Machine-learning estimates, not calculations

{"formula": "I4/mmm NbGa3(112) on C2/m Ta2Te3(20-1)", "xc": "surrogate r2SCAN+rVV10", "work of separation [J/m^2]": 0.81}
{"formula": "P6₃/mmc PtSn (101̄0)/Fm3̄m NbC (100)", "xc": "surrogate r2SCAN+rVV10", "work of separation [J/m^2]": 1.22}
{"formula": "Fd3̄m YIr₂ (111)/Pm3̄m MgAg (111)", "xc": "surrogate r2SCAN+rVV10", "work of separation [J/m^2]": 3.21}
{"formula": "Pm3̄m ThRh₃ (111)/P3̄m1 SrMg₂Bi₂ (0001)", "xc": "surrogate r2SCAN+rVV10", "remark": "this method failed a lab check: work of separation", "work of separation [J/m^2]": 1.94}